Surrogate-model predictions

At the ML-predicted r2SCAN+rVV10 level, P6_3/mmc Mg(10-10) on P6_3/mmc Tl(0001) shows a W_sep of 1.11 J/m2.
At the ML-predicted r2SCAN+rVV10 level, Im-3m W(110) on P213 ZrOS(100) (remark: this method failed a lab check: work of separation) shows a W_sep of 2.72 J/m2.
According to ML-predicted r2SCAN+rVV10, Pm-3m ZrRh3(111) on C2/m NbTe2(20-1) has a W_sep of 2.05 J/m2.
According to ML-predicted r2SCAN+rVV10, a film of Y(0001) on B-terminated aluminium diboride-structured ScB2(0001) (remark: this method has passed no lab check, and failed one on pairs that react) has a W_sep of 5.26 J/m2.
According to ML-predicted r2SCAN+rVV10, Cmcm SrSn(111) on P6/mmm MgB2(0001) has a W_sep of 2.31 J/m2.
At the ML-predicted r2SCAN+rVV10 level, P6_3/mmc Zr2InN(0001) on Pm-3m ZrRh3(100) shows a W_sep of 5.69 J/m2.
According to ML-predicted r2SCAN+rVV10, I4/m Ti5Se4(100) on I-42m V3S(101) has a W_sep of 1.8 J/m2.
According to ML-predicted r2SCAN+rVV10, I4/mcm Hf2Ge(112) on Pnma GdGaO3(110) (remark: this method failed a lab check: work of separation) has a W_sep of 2.71 J/m2.
According to ML-predicted r2SCAN+rVV10, R-3 MnTiO3(01-12) on F-43m GaP(110) has a W_sep of 0.66 J/m2.
According to ML-predicted r2SCAN+rVV10, I4/m Hf5Te4(110) on Fm-3m PrH2(110) has a W_sep of 1.06 J/m2.
According to ML-predicted r2SCAN+rVV10, P4_2/mnm TaO2(100) on I4/mmm WSi2(001) has a W_sep of 1.63 J/m2.
At the ML-predicted r2SCAN+rVV10 level, Fm-3m Rh2P(100) on P4/n SrBr2(001) (remark: this method failed a lab check: work of separation) shows a W_sep of 0.94 J/m2.
At the ML-predicted r2SCAN+rVV10 level, a film of Tl(0001) on litharge-structured SnO(001) (remark: this method failed a lab check: a work of adhesion's change between two substrates) shows a W_sep of 0.4 J/m2.
At the ML-predicted r2SCAN+rVV10 level, P6_3/mmc Tc(10-10) on Pnma Ir3Si4(100) shows a W_sep of 4.22 J/m2.
According to ML-predicted r2SCAN+rVV10, Pm-3m YMg(111) on Pnma Cr3C(010) has a W_sep of 3.51 J/m2.
According to ML-predicted r2SCAN+rVV10, Fm-3m TaN(100) on Imma Zn2SnO4(001) [spinel (100)] (remark: this method failed a lab check: work of separation) has a W_sep of 2.62 J/m2.